Machine-learning estimates, not calculations

* Pm-3m TbZn(110) on Ia-3 AgSbF6(110): estimated r2SCAN+rVV10 (remark: this method failed a lab check: work of separation) ideal work of separation (W_sep) 4.06 J m-2
* P6_3/mmc Ti(10-11)/Pnnm RuP2(010): estimated r2SCAN+rVV10 (remark: this method failed a lab check: work of separation) ideal work of separation (W_sep) 5.09 J m-2
* P-3m1 Ta2C(0001)/R-3 ZnPtF6(01-12): estimated r2SCAN+rVV10 (remark: this method failed a lab check: work of separation) ideal work of separation (W_sep) 4.46 J m-2
* R-3m Ti5Al2C3(0001)/P-3m1 HfTe2(0001): estimated r2SCAN+rVV10 ideal work of separation (W_sep) 1.88 J m-2
* I4/mmm TiAl3(101)/Pnma TiB(101): estimated r2SCAN+rVV10 ideal work of separation (W_sep) 4.03 J m-2
* Cmcm TiSi2(010)/I4_1/a BaWO4(001): estimated r2SCAN+rVV10 (remark: this method failed a lab check: work of separation) ideal work of separation (W_sep) 1.38 J m-2
* Pm-3m TiRe(110)/Pnma Sr3SiO(001): estimated r2SCAN+rVV10 (remark: this method failed a lab check: work of separation) ideal work of separation (W_sep) 1.59 J m-2
* Bi(0001) on a NbN(001) (rock salt type) substrate: estimated r2SCAN+rVV10 (remark: this method has passed no lab check, and failed one on pairs that react) separation work 0.86 J m-2